Estimates for ideal, clean interfaces

We ran ML-estimated r2SCAN+rVV10 on an orthorhombic CuSe2(010)/orthorhombic Rb2PtS2(001) junction (remark: this method failed a lab check: work of separation) and found that its work per unit area to separate the interface into two free surfaces is 0.4 J/m².